Compound  Symmetry  Method  Intraband plasma frequency [eV]
tetragonal InRhSc2  P4/mmm, No. 123  ML-r2SCAN  4.38
tetragonal RhSrAsF  P4/nmm, No. 129  ML-r2SCAN  3.16
monoclinic AlFe15B32  Cm, No. 8  ML-r2SCAN  1.58
cubic CuPdHfSr  F-43m, No. 216  ML-r2SCAN  4.53